Surrogate-model predictions

ZrC(100) (Fm-3m)/BiOF(001) (P4/nmm) junction by estimated r2SCAN+rVV10 (remark: this method failed a lab check: work of separation) → W_sep 0.89 J/m^2
TaSi2(10-11) (P6422)/AgI(110) (F-43m) junction by estimated r2SCAN+rVV10 (remark: this method failed a lab check: work of separation) → W_sep 0.92 J/m^2
Ho(10-10) (P63/mmc)/BN(0001) (P63/mmc) junction by estimated r2SCAN+rVV10 (remark: this method failed a lab check: work of separation) → W_sep 0.44 J/m^2
NaRhO2(0001) (R-3m)/HfO2(101) (P42/nmc) junction by estimated r2SCAN+rVV10 → W_sep 0.78 J/m^2
Pt(111) (Fm-3m)/MgPdF6(01-12) (R-3) junction by estimated r2SCAN+rVV10 (remark: this method failed a lab check: work of separation) → W_sep 1.02 J/m^2
ZrH2(101) (I4/mmm)/Cr3C2(101) (Pnma) junction by estimated r2SCAN+rVV10 → W_sep 3.16 J/m^2
Fm-3m VN(100) on Fm-3m Pb(110) by estimated r2SCAN+rVV10 → W_sep 0.85 J/m^2
CuAlO2(11-20) (P63/mmc)/Sr2NI(10-14) (R-3m) junction by estimated r2SCAN+rVV10 → W_sep 0.97 J/m^2
NbAs(001) (I41md)/ZrN(100) (Fm-3m) junction by estimated r2SCAN+rVV10 → W_sep 2.71 J/m^2
KSmS2(0001) (R-3m)/YVO4(100) (I41/amd) junction by estimated r2SCAN+rVV10 → W_sep 0.32 J/m^2
TiH2(101) (I4/mmm)/Na2Se(111) (Fm-3m) junction by estimated r2SCAN+rVV10 (remark: this method failed a lab check: work of separation) → W_sep 0.32 J/m^2
Pm-3m SmRh(111) on P63/mmc Li3P(10-10) by estimated r2SCAN+rVV10 (remark: this method failed a lab check: work of separation) → W_sep 1.65 J/m^2
Sc5Ge3(0001) (P63/mcm)/Zn(0001) (P63/mmc) junction by estimated r2SCAN+rVV10 → W_sep 2.22 J/m^2
Ni(111) (Fm-3m)/BaTiO3(110) (P4mm) junction by estimated r2SCAN+rVV10 (remark: this method failed a lab check: work of separation) → W_sep 1.24 J/m^2
V2C(111) (Pbcn)/TiPtGe(110) (F-43m) junction by estimated r2SCAN+rVV10 (remark: this method failed a lab check: work of separation) → W_sep 3.8 J/m^2
Ni(001) on GaPO4(01−12) (berlinite structure) by estimated r2SCAN+rVV10 (remark: this method failed a lab check: a work of adhesion's change between two substrates) → W_sep 1.7 J/m^2